# Neural-network predictions (not first-principles results)

Calculations on PaAsF₁₀ (I4/m) with ML-r2SCAN yield a static k value of 6.2.